These calculated values have been blurred a little, so none is exact.

We report the approximate DFT (r2SCAN) segregation energy normalized by the number of defects for a Σ11(113) grain boundary in Rh with N in hole 1 as about -0.19 eV.
Property: n-SBH; system: cubic CoSi2 (110) on a monoclinic ZnAs2 (100) substrate (remark: this method failed a lab check: a barrier's change between two metals on one substrate); approximate r2SCAN+rVV10 with HSE06 band edges value: about 0.35 eV.
Next is sample 1 of germanium contacted by amorphous Ti0.50Ge0.50 with the Ge atom at site 3 of plane 2 (adjacent to 1 Ti and 4 Ge) replaced by Se, where approximate HSE06 with spin–orbit coupling puts the ΔSBH for electrons at -0.33 eV.
Applied to CdCl2 on HfS2 (remark: this method failed a lab check: barrier for holes), approximate r2SCAN+rVV10 with HSE06 band edges gives the valence band discontinuity ΔEv (positive if higher in the bottom layer) as 2.5 eV.
The approximate DFT (r2SCAN) data give the vacancy formation energy (Evf) for vacancy-mediated Ag diffusion on the Nb sublattice in bcc Nb (Im-3m, No. 229) as about 2.7 eV.
Within the approximate HSE06 with spin–orbit coupling approximation, the valence band discontinuity ΔEv (positive if higher in the first layer) for the In0.25Al0.0625Ga0.6875Sb/In0.125Ga0.875As0.3125Sb0.6875 interface grown on InAs(110) takes the value 0.33 eV.
For a system consisting of diffusion of interstitial Be in β-Ga2O3 (C2/m, No. 12, doubly positive), the approximate DFT (r2SCAN) diffusion barrier in the (2 0 -1) plane (upper limit) is 1.31 eV.
Method: approximate DFT (r2SCAN); property: E_seg (relative to bulk Si0.25Ge0.75); structure: Cu_i at the Ge/Si0.25Ge0.75(001) heterointerface (areal density 1.59 × 10¹⁴ cm⁻²) (remark: another sort of site lies lower; the alloy is an ordered stand-in); value: about 0.0 eV.
The approximate r2SCAN+rVV10 with HSE06 band edges data give the n-SBH for rock-salt InTe (100) on a tetragonal BaMoO4 (001) substrate (remark: this method failed a lab check: a barrier's change between two metals on one substrate) as 1.83 eV.
In the case of monolayer HfSe3 stacked on monolayer In2Se3-oct (remark: unreliable, as it has next to no gap), the conduction band discontinuity ΔEc (positive if higher in the top layer) from approximate r2SCAN+rVV10 with HSE06 band edges is about 0.65 eV.
According to approximate DFT (r2SCAN), the impurity energy on the P sublattice in the fourth atomic plane of InP, referenced to the principal interfacial site for N in place of As or P at the interface of In0.5Al0.5As on InP(001) (1.43×10¹⁴ per cm²) equals about 0.30 eV.
At the approximate PBE0 level, the E(+/0) - E_VBM for Hf substituting for Al adjacent to Sr substituting for La in rhombohedral LaAlO3 is about 0.36 eV.
The approximate hybrid DFT (HSE06) highest saddle-point energy for solute jumps for Fe migration by the vacancy mechanism in InP (F-43m, zinc-blende, on In's site, paired with a vacancy of In, charge -3, unpaired electrons: 5) is about 1.8 eV.
